Rough figures, taken from calculations and perturbed at random

m-HfO2, Sc_Hf-Ti_Hf associate; approximate DFT-HSE06 (remark: the host may rearrange around Sc_Hf–Ti_Hf(+1)); binding energy for Sc_Hf⁰ + Ti_Hf¹⁺ → (Sc_Hf–Ti_Hf)¹⁺ (positive = bound): 0.46 eV